As(01-12)–ML SnS$_2$ interface; ML-r2SCAN+rVV10 with HSE06 band edges (remark: this method failed a lab check); Schottky barrier to the conduction band 0.2 eV
Im-3m Li(110) on P63/mmc Ru(10-11); ML-r2SCAN+rVV10 (remark: this method failed a lab check); work of separation 2.7 J/m²
amorphous 66.7Al$_2$O$_3$·33.3TiO$_2$; ML-r2SCAN+rVV10 (remark: a learned potential made the glass); ΔE$_{form}$ -3.3 eV atom⁻¹
zinc germanate (I-42m, No. 121); ML-r2SCAN and r2SCAN+rVV10; electronic part of the relative permittivity (ε$_{el}$) 3.4
Ag1 Mg1 P2 Y1 (P3m1, No. 156), evaluated at temperature T = 300 K; ML-DFT (r2SCAN); κ$_L$ (isotopically pure) 2.2 W m-1 K-1
OCo6 (R-3), (0001) surface; ML-DFT (r2SCAN); work function Φ 5.3 eV
Y12Bi3PO28 (C2/m); ML-DFT (r2SCAN); elastic shear modulus 65 GPa
Ge4 Li3 Pb6 V2 (Immm, No. 71); ML-DFT (r2SCAN); formation energy per atom -0.1 eV atom⁻¹